The following values are all machine-learning estimates of the named functional's results, rather than calculations or measurements. Some random noise has been added.

Question: For an extra scandium atom between lattice sites at the interface between Er and Si(111) (remark: an idealized interface), what is the segregation energy (final minus initial energy as the dopant leaves the semiconductor interior for the best interface site) in estimated DFT (r2SCAN)? Answer: -0.6 eV.
Result for a substitutional Ti impurity at the Si site adjacent to interstitial Co in hafnon (HfSiO$_4$), estimated hybrid DFT (HSE06) level, complex binding energy (neutral defects, positive means attraction): 1.4 eV.
Estimated hybrid DFT (HSE06) association energy for neutral pair from neutral constituents (> 0 is attractive) for a Br dopant on an O site paired with F in an interstitial position in rutile titanium dioxide (P4₂/mnm): about 2.4 eV.
This section concerns the Ag(Ge)–Fe(Ge) pair in diamond-cubic germanium, whose E_bind for neutral pair from neutral constituents (energy released on pairing) in estimated hybrid DFT (HSE06) is 0.38 eV.
